ML-DFT (r2SCAN) predicts that intermetallic HfNiIrAl (F-43m) has a states at the Fermi level of 0.13 per eV per atom. ML-hybrid DFT (HSE06) gives BBaF2LaO3 (P-62c) a predicted least direct gap of 7.2 eV.